Compound  Space group  Method  Magnetic moment per atom [μB/atom]
Sc2Cr4Ge5  Ibam  ML-DFT (r2SCAN)  0.000